Surrogate-model predictions

At the estimated HSE06 level, the nearest-neighbour pair of the Si-on-O substitution and the Sb-on-Sn substitution in rutile SnO2 (remark: shallow levels aren't counted) shows a ε(+7/+5) above the valence band maximum of 0.6 eV.
At the surrogate HSE06 level, the Ag_Ge-Cl_O complex in rutile GeO2 (space group P42/mnm) (remark: shallow levels aren't counted) shows a 0/-1 charge-state transition energy above the VBM of 1.22 eV.
According to surrogate HSE06, a nearest-neighbor pair of Ga replacing a N atom and Ca on the Ga site in wurtzite GaN (remark: shallow levels aren't counted) has a (0/-1) level measured from the valence band maximum of 2.59 eV.
At the surrogate HSE06 level, Br on O's site next to Sn on Hf's site in monoclinic HfO2 (remark: shallow levels aren't counted) shows a -1/-3 thermodynamic level (from VBM) of 5.49 eV.
According to estimated HSE06, a complex of a Co atom at an interstitial site and a Cr_i interstitial in tetragonal SrTiO3 (space group I4/mcm) (remark: shallow levels aren't counted) has a transition level for +5/+4 relative to the VBM of 1.38 eV.
According to surrogate HSE06, As on Si's site next to W on Ge's site in zinc-blende SiGe (an ordered alloy) (remark: shallow levels aren't counted) has a transition level above valence band (+1/0) of 0.94 eV.
At the surrogate HSE06 level, an extra, interstitial fluorine atom beside a Pt_C substitution in 4H-SiC (remark: shallow levels aren't counted) shows a ε(+2/+1) above the valence band maximum of 0.74 eV.
According to estimated HSE06, the Hf_Zr-Na_i complex in monoclinic ZrO2 (remark: shallow levels aren't counted) has a transition level for +1/-1 relative to the VBM of 5.1 eV.
At the ML-estimated HSE06 level, the Sn_Al-Cu_i pair in α-Al2O3 (remark: shallow levels aren't counted) shows a transition level above valence band (0/-2) of 7.39 eV.
According to ML-predicted HSE06, Be on Ga's site next to interstitial C in zinc-blende GaAs (remark: shallow levels aren't counted) has a ε(0/-1) − E_V of 0.66 eV.
According to ML-estimated HSE06, substitutional Al on the La site and interstitial K side by side in hexagonal La2O3 (remark: shallow levels aren't counted) has a (0/-1) level measured from the valence band maximum of 5.12 eV.
According to ML-estimated HSE06, the K-on-W substitution and a vacancy left by a missing W atom on neighbouring sites in 2H-WSe2 (space group P63/mmc) (remark: shallow levels aren't counted) has a (0/-1) level measured from the valence band maximum of 0.44 eV.
At the ML-predicted HSE06 level, the first-neighbour pair formed by I substituting for O and C on the Ti sublattice in anatase TiO2 (remark: shallow levels aren't counted) shows a transition level above valence band (+3/+1) of 1.43 eV.
At the ML-HSE06 level, Sc on Al's site next to Zr on Al's site in wurtzite AlN (remark: shallow levels aren't counted) shows an energy of the 0/-1 transition above the valence band top of 5.01 eV.
At the ML-HSE06 level, a Cr interstitial next to a Cu atom at an interstitial site in diamond cubic Si (remark: shallow levels aren't counted) shows a ε(+2/+1) − E_V of 0.35 eV.
According to ML-predicted HSE06, interstitial H in the first coordination shell of a single Li interstitial in α-quartz SiO2 (space group P3221) (remark: shallow levels aren't counted) has a +2/0 charge-state transition energy above the VBM of 3.59 eV.
According to surrogate HSE06, Ag on Sc's site next to La on Sc's site in cubic Sc2O3 (space group Ia-3) (remark: shallow levels aren't counted) has a location of ε(0/-1) above the valence band edge of 1.51 eV.
At the surrogate HSE06 level, fluorine replacing an oxygen atom paired with antimony on the silicon site in hafnon, HfSiO4 (remark: shallow levels aren't counted) shows a +2/0 ionization level above the VBM of 3.7 eV.
According to surrogate HSE06, one S atom in place of a host N atom immediately neighbouring I on the N sublattice in β-Si3N4 (remark: shallow levels aren't counted) has a -1/-3 level, VBM-referenced of 5.52 eV.
According to ML-HSE06, a nearest-neighbor pair of an extra, interstitial K atom and F on the O site in Si2N2O (space group Cmc21) (remark: shallow levels aren't counted) has a transition level above valence band (+2/0) of 2.8 eV.
According to surrogate HSE06, W at a site normally held by Ga as a nearest neighbour of a single Na interstitial in zinc-blende GaP (remark: shallow levels aren't counted) has a transition level above valence band (+1/0) of 1.45 eV.
At the surrogate HSE06 level, the first-neighbour pair formed by the Cu_i defect and H at an interstitial site in cubic Y2O3 (remark: shallow levels aren't counted) shows a transition level above valence band (+2/0) of 3.14 eV.
At the ML-predicted HSE06 level, the Ga interstitial and the Te-on-O substitution side by side in β-Ga2O3 (remark: shallow levels aren't counted) shows a position of the +5/+3 level above the VBM of 0.85 eV.
According to surrogate HSE06, Be occupying one In site and Se substituting for O side by side in bixbyite In2O3 (remark: shallow levels aren't counted) has a transition level for +3/+1 relative to the VBM of 1.42 eV.
According to ML-HSE06, the nearest-neighbour configuration of one F atom in place of a host Te atom and a single Li interstitial in zinc-blende CdTe (remark: shallow levels aren't counted) has a +2/0 ionization level above the VBM of 1.07 eV.
According to estimated HSE06, Mn at a site normally held by Zr in the first coordination shell of one O atom in an interstitial position in HfZrO4 (space group Pc) (an ordered alloy) (remark: shallow levels aren't counted) has an energy of the -3/-4 transition above the valence band top of 3.16 eV.
According to ML-predicted HSE06, C on the Zn sublattice adjacent to Ag on the Zn sublattice in wurtzite ZnO (remark: shallow levels aren't counted) has a transition level above valence band (+2/+1) of 0.43 eV.
According to estimated HSE06, Al on Ga's site next to Ta on Zn's site in crystalline InGaZnO4, with Ga and Zn ordered in rows (remark: shallow levels aren't counted) has a transition level above valence band (+3/+2) of 2.4 eV.
At the ML-estimated HSE06 level, a nearest-neighbor pair of N at a C site and F substituting for C in C (space group Fd-3m) (remark: shallow levels aren't counted) shows a ε(+2/+1) referenced to the valence band edge of 1 eV.
At the ML-predicted HSE06 level, a nearest-neighbor pair of sodium on the tin site and indium replacing a tin atom in litharge-type SnO (remark: shallow levels aren't counted) shows a position of the 0/-1 level above the VBM of 0.11 eV.
At the ML-HSE06 level, the Hf_B-Li_B complex in h-BN (space group P63/mmc) (remark: shallow levels aren't counted) shows a position of the +1/0 level above the VBM of 1.57 eV.
According to ML-estimated HSE06, the Mo_Ce-V_O complex in fluorite CeO2 (remark: shallow levels aren't counted) has a ε(+1/0) − E_V of 2.85 eV.